# Values estimated by a neural network for possibly hypothetical materials (not simulated directly)

Calculations on Ga2YSiPN6 (space group R3) with ML-r²SCAN yield a static ε_r of 13. Calculations on AuTl2I5 (space group I4mm) with ML-r2SCAN+rVV10 yield an estimated band gap of 0.6 eV. Calculations on the (0 0 1) surface of ZnHgI2 (space group I-4m2) with ML-r2SCAN+D4 yield a valence band maximum below the vacuum level of 5.9 eV. Calculations on amorphous (Ga2O3)0.56(Y2O3)0.44 with ML-r²SCAN (remark: a learned potential made the glass) yield a static dielectric constant of 15. With ML-HSE, we obtain for Be2(BO3)F (space group R-3c) an ε_∞ of 2.2. With ML-r²SCAN, we obtain for the (3 1 1) surface of Fe2In (space group Fd-3m) a γ_surf of 1.4 J m⁻². With ML-GGA-PBEsol, we obtain for Pt21Ir14Mo (space group P4/mmm) a room-temperature resistivity of 18 μΩ-cm. Calculations on hafnium silicate (001) (I4_1/a) with a hafnium dihydride (101) overlayer with ML-r2SCAN+rVV10 with HSE06 band edges (remark: this method failed a lab check) yield an n-type Schottky barrier height of 1.7 eV.